Approximate values from a learned model for real and hypothetical materials:

[ML-r²SCAN+rVV10 shifted to the HSE06 gap] GaHBrCl [R-3m, No. 166]: birefringence at 589 nm = 0.066